# Values estimated by a neural network for known or invented materials (not calculations)

ML-r2SCAN predicts that C3Ca3Te (P-6m2) has an ε(0) of 16.3.

ML-r2SCAN+D4 gives mercurous molybdate (C2/c) an ε(0) of 16.8.